Task: estimate the ML-r²SCAN result for Nb4Al12Fe11Ru2Rh in P4/mcc.
Answer: elastic constant (C12) 89 GPa

Task: estimate the ML-r²SCAN result for GdLuCo8Ni12I4 in Immm.
Answer: largest atomic moment 7.1 μB